Surrogate-model predictions for possibly hypothetical materials

With ML-r2SCAN with HSE06's shift, we obtain for a-Al–Mg–O–N (37.8 at.% Al, 7.2 at.% Mg, 37.4 at.% O and 17.6 at.% N) (remark: a learned potential made the glass; this method failed a lab check) an estimated Eg (Tauc) of 4.26 eV.